Predictions of a model fitted to DFT for possibly hypothetical materials:

amorphous SiO₂–GeO₂–HfO₂ (50 mol% SiO₂, 41 mol% GeO₂, 9 mol% HfO₂) was studied in ML-r2SCAN with HSE06's shift (remark: a learned potential made the glass; this method failed a lab check), where its refractive index at 633 nm equals 1.574.
Within ML-r2SCAN, Fe₂CoAl₄ [I4/mmm, #139] is found to have a highest plasma frequency of 2.79 eV.
U4Zn2Co7Ge8Ru4 [P-6m2] was studied in ML-r2SCAN, where its cohesive energy equals 4.89 eV/atom.
Within ML-r2SCAN+rVV10, CdYPSe [R3m, #160] is found to have a transverse sound speed of 2.35 km/s.